Predictions of a model fitted to DFT for real and hypothetical materials

Calculations on InP/In$_{0.5625}$Ga$_{0.4375}$As on a (001) GaAs substrate with ML-HSE06 with spin–orbit coupling (remark: this method failed a lab check) yield a hole barrier from the first layer into the second of -0.5 eV.
With ML-r2SCAN+rVV10, we obtain for the Rb$_{2}$PtC$_{2}$ (10-10) [P-3m1]/AlN (10-10) [P6$_{3}$mc] interface (remark: this method failed a lab check) a work of separation of 0.5 J/m².
With ML-r2SCAN meta-GGA, we obtain for Ca$_{3}$Al$_{10}$TiO$_{20}$ (space group No. 12) (at a temperature of 300 K) an isotopically pure lattice thermal conductivity of 5 W/(m K).
With ML-r2SCANh, we obtain for Zn$_{5}$TeSe$_{4}$ (space group No. 82) (remark: without LO-TO splitting) a highest zone-center phonon frequency of 220 cm-1.
With ML-r2SCAN+rVV10 with HSE06 band edges, we obtain for P6/mmm LaZn5(10-10) on Pca21 ZrO2(100) (remark: this method failed a lab check) an electron barrier of 0.9 eV.
Calculations on BL HfAgTi$_{2}$Se$_{6}$ with ML-r2SCAN+rVV10 (remark: this method failed a lab check) yield a work of separation of 0.34 J/m².
Calculations on a La-for-W substitution in Pb$_{2}$WO$_{5}$ (space group No. 14) with ML-r2SCAN with HSE06 band edges (remark: further charges may be stable) yield a transition level above valence band (+1/0) of 0.9 eV.
With ML-r2SCAN meta-GGA, we obtain for amorphous Si–P–Ga–O (20.5 at.% Si, 8.5 at.% P, 3.6 at.% Ga and 67.5 at.% O) (remark: a learned potential made the glass) a static dielectric constant of 4.3.
With ML-r2SCAN meta-GGA, we obtain for a neutral Pd monovacancy in Lu$_{3}$Sc$_{3}$Ni$_{4}$Pd$_{4}$ (space group No. 174) (Pd-rich chemical potentials) a formation energy of 1.8 eV.
Calculations on the (102) surface of Ru5InSi4 (space group P4/mmm) with ML-r2SCAN meta-GGA yield a surface energy of 1.8 J/m2.
Calculations on Cs2PbTe2 (space group P-1) with ML-r2SCAN meta-GGA yield a mean electron effective mass of 1.0 m_e.
With ML-r2SCAN meta-GGA, we obtain for Ga3Lu5Pd4 (space group P4/mmm) a shear modulus of 42 GPa.
Calculations on PbGa$_{2}$O$_{4}$ (space group No. 40) with ML-HSE06 hybrid DFT yield a static dielectric constant of 18.
With ML-r2SCAN meta-GGA, we obtain for the (001) surface of Cd$_{2}$GaF$_{7}$ (space group No. 12) a surface energy of 0.5 J/m2.
Calculations on Au$_{2}$BSb (space group No. 160) with ML-r2SCAN meta-GGA yield a plasma frequency of 6.5 eV.
With ML-HSE06 hybrid DFT, we obtain for Ba$_{2}$SrAl$_{2}$N$_{4}$ (space group No. 2) a predicted band gap of 2.5 eV.
Calculations on Im-3m Na(110) on P63/mcm Zr5Si3(10-11) with ML-r2SCAN+rVV10 (remark: this method failed a lab check) yield a work of separation of 1.2 J/m².
With ML-HSE06 hybrid DFT, we obtain for amorphous Si–Ti–Mg–Sc–O (14.2 at.% Si, 12 at.% Ti, 8 at.% Mg, 2.2 at.% Sc and 63.6 at.% O) (remark: a learned potential made the glass) a predicted gap with tail states of 4.4 eV.
Calculations on amorphous Si–Y–P–O (29.9 at.% Si, 2.7 at.% Y, 1 at.% P and 66.4 at.% O) with ML-r2SCAN with HSE06's shift (remark: a learned potential made the glass; this method failed a lab check) yield a predicted Tauc gap of 7.0 eV.
Calculations on SbHf on top of HfO$_{2}$ with ML-r2SCAN meta-GGA (remark: a learned potential made the glass; this method failed a lab check) yield an effective work function of 3.7 eV.
With ML-r2SCAN with HSE06 band edges, we obtain for a Ga-for-Cd substitution in CdBeS$_{2}$ (space group No. 33) (remark: further charges may be stable) a transition level above valence band (0/-1) of 3.0 eV.
Calculations on amorphous Zr42Pb40Ti18 oxide with ML-r2SCAN+rVV10 (remark: a learned potential made the glass) yield a formation energy of -2.8 eV/atom.
With ML-r2SCAN meta-GGA, we obtain for Hf$_{5}$Ti$_{2}$PbC$_{5}$ (space group No. 1) a phonon-limited resistivity at 300 K of 28 μΩ cm.
Calculations on Sr$_{2}$HF$_{3}$ (space group No. 164) with ML-r2SCAN+U yield a shear modulus of 27 GPa.